Machine-learning estimates, not calculations

1. film of orthorhombic Hf3AlN(021) on orthorhombic ScGe(111): estimated r2SCAN+rVV10 work of separation 2.7 J/m²
2. film of fcc Co(111) on cubic Ni3Ge(111): estimated r2SCAN+rVV10 work of separation 4.41 J/m²
3. Pm-3m VTc(111) on R-3m TlSbTe2(0001): estimated r2SCAN+rVV10 (remark: this method failed a lab check: work of separation) work of separation 1.59 J/m²
4. film of hexagonal Hf(0001) on β-W(110): estimated r2SCAN+rVV10 work of separation 4.91 J/m²
5. film of α-MoB(001) on rhombohedral RbTbS2(10-14): estimated r2SCAN+rVV10 (remark: this method failed a lab check: work of separation) work of separation 1.03 J/m²
6. film of bcc Na(100) on rhombohedral ZrCl2(0001): estimated r2SCAN+rVV10 (remark: this method failed a lab check: work of separation) work of separation 0.2 J/m²
7. film of L12 VIr3(111) on cubic CeO2(110): estimated r2SCAN+rVV10 (remark: this method failed a lab check: work of separation) work of separation 1.85 J/m²
8. Pm-3m ScPt3(100) on I-4 Zr3Te(110): estimated r2SCAN+rVV10 work of separation 5.31 J/m²
9. P63/mmc CuS(0001) on R-3c Zr3O(0001): estimated r2SCAN+rVV10 work of separation 4.78 J/m²
10. Fm-3m ScB12(111) on P63/mmc Er(0001): estimated r2SCAN+rVV10 work of separation 5.02 J/m²
11. film of CrB-type NiB(110) on tetragonal Ni2B(101): estimated r2SCAN+rVV10 work of separation 4.23 J/m²
12. I41md NbP(001) on Im-3m V(100): estimated r2SCAN+rVV10 work of separation 4.64 J/m²
13. film of tetragonal Ti2N(110) on tetragonal BaAu2O4(112): estimated r2SCAN+rVV10 (remark: this method failed a lab check: work of separation) work of separation 7.36 J/m²
14. P6422 TaSi2(0001) on P-3m1 SrMg2Sb2(0001): estimated r2SCAN+rVV10 (remark: this method failed a lab check: work of separation) work of separation 1.77 J/m²
15. film of β′-TaRu(110) on tetragonal W2B(101): estimated r2SCAN+rVV10 work of separation 5.65 J/m²
16. film of trigonal SiTe2(10-10) on bcc W(110): estimated r2SCAN+rVV10 work of separation 2.73 J/m²